crystal; space group; case; theory; remark; result
ScP/Ge(001) metal-semiconductor junction; -; -; ML-r²SCAN with HSE06 band edges; this method failed a lab check; electron injection barrier 0.36 eV
lead cadmium barium sulfide Pb2CdBaS4; R-3m; -; ML-G0W0 with spin-orbit coupling; -; estimated energy gap 1.62 eV
intermetallic HfPt2Al3; C2/m; (11-3) slab; an ML model of the study of adsorption in HSE06+D4 (starting from r²SCAN+rVV10's structures); -; ΔE_S* (HSE06+D4) -2.67 eV
amorphous Ti51Cu49; -; -; ML-r²SCAN; "a learned potential made the glass; the modulus is about 15% above a fully relaxed glass's"; modulus of elasticity 95 GPa
Ba3Ge2As10Se24; P2_1; -; ML-HSE06; -; estimated energy gap 1.71 eV
LiC6; P63/mmc; -; ML-r²SCAN; -; electrical resistivity at 300 K 4.14 μΩ cm
CaRuRhP2; I-4m2; -; ML-r²SCAN; -; bulk modulus K 123 GPa
TaMo7N12; Cm; (11-4) surface; ML-r²SCAN; -; surface energy per unit area 2.05 J/m²
Ba3Gd2Co2Si2O12; F-43m; -; ML-r²SCAN+U; -; estimated energy gap 2.98 eV
nickel platinum germanide NiPt6Ge; I4/mmm; -; ML-r²SCAN; -; formation enthalpy -0.16 eV atom⁻¹
Sr4N2I5; Immm; -; ML-vdW-DF3-opt2; -; estimated energy gap 0.00 eV
Mg3HgS4; P-3m1; -; ML-r²SCAN; -; ε(0) 12.8